Estimates, from a fitted model

# ML-estimated highest phonon frequency [wavenumbers]; ML-estimated energy of formation [eV/atom]; ML-estimated thermal conductivity [W/(m K)]
NaTl2Cl6Rh: 320 -1.22 0.454
ScIr2Ge2: 320 -0.77 11.3
Cs3TaSe4: 280 -1.34 0.64
Ca2Mg0.99Fe0.01P2H4O10: 2600 -2.47 2.37
cubic Cs2NaPr0.99Ti0.01Cl6 (Fm-3m): 260 -2.47 0.67
potassium thioarsenate: 430 -1.04 1.23
Rb3Ba2O4: 430 -1.96 1.07
Ga4C3: 750 0.16 10.3
CsAs2Au: 270 -0.34 0.97
Cr2Bi2O7: 730 -1.74 1.97
YbP2BO8: 1300 -2.96 4.73
Y0.71Yb0.29PO4: 1100 -3.35 5.4
Eu2GeO3: 460 -2.70 2.01
MgSiH6: 2000 0.00 3.95
Mn0.8PRh0.2: 450 -0.53 5.9
Rb3Y2Cl9: 290 -2.53 0.98